1L-phosphorene on a Ni(111) electrode
functional: ML-r2SCAN+rVV10 with HSE06 band edges
remark: this method failed a lab check
electron Schottky barrier: 0.57 eV

1L-WSe2 on an AuIn2(111) electrode
functional: ML-r2SCAN+rVV10 with HSE06 band edges
remark: this method failed a lab check
electron Schottky barrier: 0.74 eV

1L-α-In2Se3 (tetrahedral In down) on a Hf(0001) electrode
functional: ML-r2SCAN+rVV10 with HSE06 band edges
remark: this method failed a lab check
electron Schottky barrier: 0.55 eV

1L-Bi2Te3 on a TiTe2 electrode
functional: ML-r2SCAN+rVV10 with HSE06 band edges
remark: this method failed a lab check
electron Schottky barrier: -0.08 eV

1L-MoSe2 on a Ti3C2Cl2 electrode
functional: ML-r2SCAN+rVV10 with HSE06 band edges
remark: this method failed a lab check
electron Schottky barrier: 0.82 eV

monolayer MoSi2N4 on Cu(111)
functional: ML-r2SCAN+rVV10 with HSE06 band edges
remark: this method failed a lab check
electron Schottky barrier: 0.60 eV

1L-GeS on a Td-MoTe2 electrode
functional: ML-r2SCAN+rVV10 with HSE06 band edges
remark: this method failed a lab check
electron Schottky barrier: 1.64 eV

1L-HfS2 on an As(01-12) electrode
functional: ML-r2SCAN+rVV10 with HSE06 band edges
remark: this method failed a lab check
electron Schottky barrier: 0.25 eV

1L-h-BN on a Mo(111) electrode
functional: ML-r2SCAN+rVV10 with HSE06 band edges
remark: this method failed a lab check
electron Schottky barrier: 1.89 eV

1L-SnSe on a VS2 electrode
functional: ML-r2SCAN+rVV10 with HSE06 band edges
remark: this method failed a lab check
electron Schottky barrier: 1.51 eV

monolayer HfSe2 on TaN(110)
functional: ML-r2SCAN+rVV10 with HSE06 band edges
remark: this method failed a lab check
electron Schottky barrier: 0.14 eV

1L-MoSe2 on an Ir(110) electrode
functional: ML-r2SCAN+rVV10 with HSE06 band edges
remark: this method failed a lab check
electron Schottky barrier: 0.89 eV

1L-InSe on a TiTe2 electrode
functional: ML-r2SCAN+rVV10 with HSE06 band edges
remark: this method failed a lab check
electron Schottky barrier: 0.92 eV

1L-MoSe2 on an Ir(111) electrode
functional: ML-r2SCAN+rVV10 with HSE06 band edges
remark: this method failed a lab check
electron Schottky barrier: 0.90 eV

1L-WSSe (S side down) on an Au(110) electrode
functional: ML-r2SCAN+rVV10 with HSE06 band edges
remark: this method failed a lab check
electron Schottky barrier: 0.48 eV

1L-MoS2 on a HfN(100) electrode
functional: ML-r2SCAN+rVV10 with HSE06 band edges
remark: this method failed a lab check
electron Schottky barrier: 0.32 eV

1L-ZrNCl on a MoSi2(110) electrode
functional: ML-r2SCAN+rVV10 with HSE06 band edges
remark: this method failed a lab check
electron Schottky barrier: 0.11 eV

1L-PbI2 on a Cu(111) electrode
functional: ML-r2SCAN+rVV10 with HSE06 band edges
remark: this method failed a lab check
electron Schottky barrier: -0.14 eV

1L-GeS on an In(101) electrode
functional: ML-r2SCAN+rVV10 with HSE06 band edges
remark: this method failed a lab check
electron Schottky barrier: 0.81 eV

1L-MoSSe (S side down) on an Y(0001) electrode
functional: ML-r2SCAN+rVV10 with HSE06 band edges
remark: this method failed a lab check
electron Schottky barrier: 0.57 eV

monolayer ZrSe2 on Pt3Sn(111)
functional: ML-r2SCAN+rVV10 with HSE06 band edges
remark: this method failed a lab check
electron Schottky barrier: 0.33 eV

1L-WSSe (S side down) on a Tl(10-10) electrode
functional: ML-r2SCAN+rVV10 with HSE06 band edges
remark: this method failed a lab check
electron Schottky barrier: 0.24 eV

1L-ZrNCl on an Os(10-10) electrode
functional: ML-r2SCAN+rVV10 with HSE06 band edges
remark: this method failed a lab check
electron Schottky barrier: 0.21 eV

1L-GeSe on a HfSiS electrode
functional: ML-r2SCAN+rVV10 with HSE06 band edges
remark: this method failed a lab check
electron Schottky barrier: 1.40 eV

1L-antimonene on a Pb(100) electrode
functional: ML-r2SCAN+rVV10 with HSE06 band edges
remark: this method failed a lab check
electron Schottky barrier: 0.68 eV

1L-α-In2Se3 (octahedral In down) on a Ga(010) electrode
functional: ML-r2SCAN+rVV10 with HSE06 band edges
remark: this method failed a lab check
electron Schottky barrier: -0.27 eV

1L-α-In2Se3 (tetrahedral In down) on a Pb(111) electrode
functional: ML-r2SCAN+rVV10 with HSE06 band edges
remark: this method failed a lab check
electron Schottky barrier: 0.12 eV

1L-GeS on a HfSiS electrode
functional: ML-r2SCAN+rVV10 with HSE06 band edges
remark: this method failed a lab check
electron Schottky barrier: 1.54 eV

1L-BiOI on a PdBi2 electrode
functional: ML-r2SCAN+rVV10 with HSE06 band edges
remark: this method failed a lab check
electron Schottky barrier: -0.48 eV

1L-PtTe2 on a V(110) electrode
functional: ML-r2SCAN+rVV10 with HSE06 band edges
remark: this method failed a lab check
electron Schottky barrier: 1.06 eV

monolayer WSi2N4 on Sn(101)
functional: ML-r2SCAN+rVV10 with HSE06 band edges
remark: this method failed a lab check
electron Schottky barrier: 1.09 eV

1L-ZrS2 on a Hf(10-10) electrode
functional: ML-r2SCAN+rVV10 with HSE06 band edges
remark: this method failed a lab check
electron Schottky barrier: 0.64 eV